Compound & Symmetry & System & Functional & Energy of formation with atoms fixed at their unrelaxed positions [eV] \\
\hline
Ba2CuAuN & P21/m & neutral Cu vacancy, Cu-rich & ML-DFT (r2SCAN) & 1.11 \\
Cu$_3$Si (tricopper silicide) & Pmmn, No. 59 & neutral missing copper atom (v$_{Cu}$), under copper-rich conditions & ML-DFT (r2SCAN) & 0.71 \\
La$_2$MoN$_4$ & Imm2, No. 44 & neutral missing lanthanum atom (v$_{La}$), under lanthanum-rich conditions & ML-DFT (r2SCAN) & 10.4 \\
Ba2P2O7 & Cmc21 & neutral O vacancy, O-rich & ML-DFT (r2SCAN) & 5.3 \\
Ru2Li & Pnma & neutral Li vacancy, Li-rich & ML-DFT (r2SCAN) & 1.61 \\
NaGeS$_2$ & P$\bar{1}$, No. 2 & neutral missing sulfur atom (v$_{S}$), under sulfur-rich conditions & ML-r2SCAN+rVV10 & 2.16 \\
K2Ba3NaF9 & Cmc21 & neutral F vacancy, F-rich & ML-DFT (r2SCAN) & 6.4 \\
Au$_3$P$_2$ & Cmcm, No. 63 & neutral missing phosphorus atom (v$_{P}$), under phosphorus-rich conditions & ML-DFT (r2SCAN) & 1.84 \\
Fe$_{17}$O$_{24}$ & Pm, No. 6 & neutral missing iron atom (v$_{Fe}$), under iron-rich conditions & ML-r2SCAN+U & 4.03 \\
Ga$_4$C & Cm, No. 8 & neutral missing gallium atom (v$_{Ga}$), under gallium-rich conditions & ML-DFT (r2SCAN) & 1.58 \\
Fe$_3$Al$_2$Cu$_4$ & Cmcm, No. 63 & neutral missing iron atom (v$_{Fe}$), under iron-rich conditions & ML-DFT (r2SCAN) & 1.21 \\
Sc$_2$PdO$_2$ & I4/mmm, No. 139 & neutral missing oxygen atom (v$_{O}$), under oxygen-rich conditions & ML-DFT (r2SCAN) & 6.4 \\
Ca6Y4Ni2Pd3 & Fmmm & neutral Ca vacancy, Ca-rich & ML-DFT (r2SCAN) & 1.72 \\
LaCu$_5$ & P6/mmm, No. 191 & neutral missing copper atom (v$_{Cu}$), under copper-rich conditions & ML-DFT (r2SCAN) & 0.86 \\
Ba$_4$Ga$_2$O$_7$ & P2$_1$/c, No. 14 & neutral missing oxygen atom (v$_{O}$), under oxygen-rich conditions & ML-DFT (r2SCAN) & 4.95 \\
Si7S4 & I-42m & neutral S vacancy, S-rich & ML-r2SCAN+rVV10 & 3.48 \\
Mg2Ti3O8 & P4332 & neutral Ti vacancy, Ti-rich & ML-DFT (r2SCAN) & 16.7 \\
Zn$_2$Si$_9$ & P2$_1$/c, No. 14 & neutral missing zinc atom (v$_{Zn}$), under zinc-rich conditions & ML-DFT (r2SCAN) & 1.68 \\
Ti10Ga6N & P-31m & neutral N vacancy, N-rich & ML-DFT (r2SCAN) & 4.53 \\
Hf$_2$Zn & I4/mmm, No. 139 & neutral missing hafnium atom (v$_{Hf}$), under hafnium-rich conditions & ML-DFT (r2SCAN) & 3.12 \\
SrTa$_2$O$_6$ (strontium metatantalate) & Pbam, No. 55 & neutral missing tantalum atom (v$_{Ta}$), under tantalum-rich conditions & ML-DFT (r2SCAN) & 20.1 \\
La$_2$Ac$_2$RhAu$_2$ & C2/m, No. 12 & neutral missing actinium atom (v$_{Ac}$), under actinium-rich conditions & ML-DFT (r2SCAN) & 2.80 \\
C$_4$H$_{14}$N$_{12}$O$_2$ & Ccce, No. 68 & neutral missing oxygen atom (v$_{O}$), under oxygen-rich conditions & ML-DFT (r2SCAN) & 5.2 \\
SrSe (strontium selenide) & Fm$\bar{3}$m, No. 225 & neutral missing strontium atom (v$_{Sr}$), under strontium-rich conditions & ML-r2SCAN+rVV10 & 7.7 \\